Surrogate-model predictions for materials that may not exist.

We ran ML-r²SCAN+rVV10 on the Ca₂GeO₄ (001) surface [I4/mmm] and found that its ionization potential (IP) is 4.61 eV.
We ran ML-r²SCAN on a (101̄)-oriented surface of calcium zirconium titanium nitride (Ca₃Zr₃Ti₆N₁₄) [P2₁] and found that its ionization potential (IP) is 4.02 eV.